ML-r2SCAN+rVV10 gives K9Sb4As2Br18F9 [P-3m1] a hole eff. mass of 1.43 mₑ.